{"compound": "SrSnO3/KTaO3 on CaZr0.5Ge0.5O3(001)", "method": "an ML model of a dielectric-dependent hybrid + SOC", "remark": "this method failed a lab check", "hole barrier from SrSnO3 into KTaO3 [eV]": -0.41}
{"compound": "Na2Ca3Mn3Bi6As6", "space_group": "P4/nmm", "method": "ML-PBEsol", "electron-phonon resistivity at 300 K [micro-ohm cm]": 38.7}
{"compound": "SrAg2ZrTe3S", "space_group": "Amm2, no. 38", "method": "ML-r2SCAN and r2SCAN+rVV10", "optical permittivity ε_opt": 9.3}
{"compound": "zircon-type TmAsO4(112)", "method": "an ML model of the study of adsorption in HSE06 (starting from r2SCAN's structures)", "H2O adsorption energy (HSE06) [eV]": -1.17}
{"compound": "magnesium germanium nitride (MgGeN2)", "space_group": "Pna21, no. 33", "method": "ML-r2SCAN", "average electron effective mass [m_e]": 0.265}
{"compound": "BaHgSnTe4", "space_group": "Fdd2, no. 43", "method": "ML-r2SCAN+rVV10", "average electron effective mass [m_e]": 0.42}
{"compound": "Mn2Al2O7(110)", "space_group": "Fd-3m, no. 227", "system": "from the bulk band edges", "method": "ML-r2SCAN+U", "IP [eV]": 7.11}
{"compound": "Mg4Co7As6", "space_group": "Im-3m, no. 229", "method": "ML-r2SCAN", "electron-phonon resistivity at 300 K [micro-ohm cm]": 61}
{"compound": "LaScN2", "space_group": "P4/nmm", "system": "N migration by the vacancy mechanism, path: the easiest", "method": "ML-r2SCAN on a learned potential's paths", "migration barrier Em [eV]": 1.37}
{"compound": "Fe3Zn on amorphous HfO2", "method": "ML-r2SCAN", "remark": "a learned potential made the glass", "ideal work of separation with unrelaxed surfaces [J m-2]": 1.44}
{"compound": "Sr2MnTiO6", "space_group": "Fm-3m, no. 225", "method": "ML-r2SCAN+U", "mh* [m_e]": 1.80}
{"compound": "Ba6In5N", "space_group": "R-3c, no. 167", "method": "ML-r2SCAN", "electron-phonon resistivity at 300 K [micro-ohm cm]": 237}